Within ML-r2SCAN meta-GGA, Sc5Au2Ge in P4mm is found to have an α$_{s}$ (opaque sample) of 46.3 %.

Within ML-r2SCAN meta-GGA, BaFeCoP2 in I-4m2 is found to have an α$_{s}$ (opaque sample) of 54.0 %.

Ni$_{8}$Co$_{2}$Mn in C2/m was studied in ML-r2SCAN meta-GGA, where its α$_{s}$ (opaque sample) equals 30.6 %.

GaMo$_{2}$WB$_{3}$ in Cmcm was studied in ML-r2SCAN meta-GGA, where its α$_{s}$ (opaque sample) equals 41.8 %.

Within ML-r2SCAN meta-GGA, Zn$_{2}$Tb in Fd$\bar{3}$m is found to have an α$_{s}$ (opaque sample) of 35.0 %.

Within ML-r2SCAN meta-GGA, Al$_{4}$Ag$_{4}$La$_{3}$ in Immm is found to have an α$_{s}$ (opaque sample) of 41.2 %.

SrPd$_{2}$As in Cmcm was studied in ML-r2SCAN meta-GGA, where its α$_{s}$ (opaque sample) equals 51.0 %.

Within ML-r2SCAN meta-GGA, W$_{3}$Mo$_{10}$Ni$_{4}$Nb$_{4}$ in P$\bar{3}$m1 is found to have an α$_{s}$ (opaque sample) of 34.2 %.

Within ML-r2SCAN+rVV10, SnSc$_{6}$Te$_{3}$S$_{2}$ in C2/m is found to have an α$_{s}$ (opaque sample) of 56.2 %.

Zn$_{2}$ScSr in Fm$\bar{3}$m was studied in ML-r2SCAN meta-GGA, where its α$_{s}$ (opaque sample) equals 42.4 %.

CoNiSn2 in P2/m was studied in ML-r2SCAN meta-GGA, where its α$_{s}$ (opaque sample) equals 42.1 %.

Within ML-r2SCAN meta-GGA, Zr$_{8}$VSi$_{14}$NiIr$_{21}$ in R3m is found to have an α$_{s}$ (opaque sample) of 47.9 %.